# Surrogate-model predictions

When monolayer HfS2 contacted by Td-WTe2 is calculated with ML-r2SCAN+rVV10 with HSE06 band edges (remark: this method failed a lab check), the electron barrier is 0.24 eV.

When monolayer Bi2Te3 contacted by Tl(0001) is calculated with ML-r2SCAN+rVV10 with HSE06 band edges (remark: this method failed a lab check), the electron barrier is -0.85 eV.

When monolayer PbI2 contacted by Ru(11-20) is calculated with ML-r2SCAN+rVV10 with HSE06 band edges (remark: this method failed a lab check), the electron barrier is 0.65 eV.

When monolayer InSe contacted by TaC(100) is calculated with ML-r2SCAN+rVV10 with HSE06 band edges (remark: this method failed a lab check), the electron barrier is -0.01 eV.

When monolayer GeSe contacted by Ag(110) is calculated with ML-r2SCAN+rVV10 with HSE06 band edges (remark: this method failed a lab check), the electron barrier is 0.74 eV.

When monolayer PtS2 contacted by PdBi2 is calculated with ML-r2SCAN+rVV10 with HSE06 band edges (remark: this method failed a lab check), the electron barrier is 0.61 eV.

We ran ML-r2SCAN+rVV10 with HSE06 band edges on monolayer ZrS2 contacted by Au(110) (remark: this method failed a lab check) and found that its electron barrier is 0.33 eV.

We ran ML-r2SCAN+rVV10 with HSE06 band edges on monolayer ZrS2 contacted by Ag(110) (remark: this method failed a lab check) and found that its electron barrier is 0.29 eV.

When monolayer MoSe2 contacted by VTe2 is calculated with ML-r2SCAN+rVV10 with HSE06 band edges (remark: this method failed a lab check), the electron barrier is 1.03 eV.

When monolayer ZrNCl on Ir(110) is calculated with ML-r2SCAN+rVV10 with HSE06 band edges (remark: this method failed a lab check), the electron barrier is 0.12 eV.

When monolayer WSi2N4 on Ni(100) is calculated with ML-r2SCAN+rVV10 with HSE06 band edges (remark: this method failed a lab check), the electron barrier is 0.42 eV.

When monolayer antimonene contacted by Ca2N is calculated with ML-r2SCAN+rVV10 with HSE06 band edges (remark: this method failed a lab check), the electron barrier is 0.63 eV.